Rough figures, taken from calculations and perturbed at random

Compound & System & Functional & Remark & Result \\
\hline
3C-SiC & complex of an Al_Si substitution and a B_Si substitution & approximate HSE06 & - & ε(-1/-2) measured down from the conduction band edge 1.14 eV \\
θ-Al2O3 & Mg_Al-V_Al pair & approximate HSE06 & Mg_Al–v_Al(-3) may not be converged; Mg_Al–v_Al(-4) may not be converged; Mg_Al–v_Al can rearrange into a lower defect & transition level below conduction band (-3/-4) 3.85 eV \\
polar orthorhombic HfO2 & Sc on Hf's site next to Ta on Hf's site & approximate HSE06 & - & +1/0 transition level relative to the CBM (downward) 5.68 eV \\
bulk 2H-WS2 & vacancy of S next to a vacancy of W & approximate HSE06 & v_S–v_W(-3) may not be converged; at or just beyond a band edge in HSE06 & distance of the -2/-3 level below the conduction band -0.02 eV \\